Estimates, from a fitted model

Columns: ML-estimated formation enthalpy [eV per atom]; ML-estimated mean atomic volume [Å³/atom]; ML-estimated thermal conductivity [W/mK]; ML-estimated polycrystalline bulk modulus [GPa]
MoN$_2$ -0.25 9.72 56 333
NaAgS -0.70 20.1 0.92 44.8
Ba3LaTa3S12 -1.74 24.6 0.64 49.4
CsMgH$_3$ -0.35 17.46 2.99 20.4
hexagonal La$_5$Sn$_3$ [P6$_3$/mcm] -0.80 33.6 1.19 48.6
NdEuO$_3$ -3.60 15.00 3.62 138
Ag$_2$Sb 0.01 20.4 25.3 73
PrH$_3$ -0.60 10.88 4.58 75